# Properties predicted by machine learning for real and hypothetical materials

[ML-r²SCAN+rVV10 with HSE06 band edges] cubic PbSe (100) on tetragonal Bi2OS2 (001): valence offset (film less substrate) = 0.96 eV
[ML-r²SCAN+rVV10 with HSE06 band edges] orthorhombic Ge2ON2 (110) on cubic Ge (110), fit 3: valence offset (film less substrate) = -2.90 eV
[ML-r²SCAN+rVV10 with HSE06 band edges] Fm-3m Li2Te(111) on C2/c GdNbO4(010) (remark: 4f levels left out): valence offset (film less substrate) = 3.59 eV
[ML-r²SCAN+rVV10 with HSE06 band edges] cubic GaN (110) on α-ZnAl2S4 (100): valence offset (film less substrate) = 0.04 eV
[ML-r²SCAN+rVV10 with HSE06 band edges] orthorhombic KAs (001) on monoclinic La2SiO5 (100), fit 3: valence offset (film less substrate) = 3.52 eV
[ML-r²SCAN+rVV10 with HSE06 band edges] cubic Li2AgSb (110) on orthorhombic Ba3P4 (110): valence offset (film less substrate) = 1.12 eV
[ML-r²SCAN+rVV10 with HSE06 band edges] orthorhombic Bi2TeO6 (010) on cubic Ge (100), fit 2: valence offset (film less substrate) = -2.44 eV
[ML-r²SCAN+rVV10 with HSE06 band edges] SiO2 (100) [P4_12_12] on orthorhombic Sr2SnS4 (100): valence offset (film less substrate) = -2.03 eV
[ML-r²SCAN+rVV10 with HSE06 band edges] hexagonal ZnO (10-10) on monoclinic As2Se3 (010): valence offset (film less substrate) = -1.09 eV
[ML-r²SCAN+rVV10 with HSE06 band edges] cubic CuI (100) on tetragonal Ca4As2O (001): valence offset (film less substrate) = -0.09 eV
[ML-r²SCAN+rVV10 with HSE06 band edges] rhombohedral Ca2AsI (10-14) on orthorhombic Ba3P4 (110): valence offset (film less substrate) = -0.31 eV
[ML-r²SCAN+rVV10 with HSE06 band edges] orthorhombic AgCuS (110) on trigonal HfS2 (0001): valence offset (film less substrate) = 1.32 eV
[ML-r²SCAN+rVV10 with HSE06 band edges] M-LiTa3O8 (010) on rhombohedral GeSb2Te4 (0001), fit 2: valence offset (film less substrate) = -3.82 eV
[ML-r²SCAN+rVV10 with HSE06 band edges] monoclinic ZrO2 (11-1) on tetragonal ThOS (001): valence offset (film less substrate) = -1.58 eV
[ML-r²SCAN+rVV10 with HSE06 band edges] cubic CeO2 (111) on wurtzite-stannite Cu2CdSiS4 (010): valence offset (film less substrate) = -1.87 eV
[ML-r²SCAN+rVV10 with HSE06 band edges] R-3 BaSnF6(01-12) on F-43m SiC(110): valence offset (film less substrate) = -5.27 eV